{"formula": "B1 Fe1 S4 Zn1", "sg": "Pmc2_1", "xc": "ML-r²SCAN+U", "electron effective mass [m_e]": 5.2}
{"formula": "interface of ZnxCd1−xS (x = 0.25) with InxGa1−xAs (x = 0.375) grown on Zn0.25Cd0.75S(001)", "xc": "ML-HSE06 with spin–orbit coupling", "remark": "this method failed a lab check", "electron barrier from the first layer into the second [eV]": -0.04}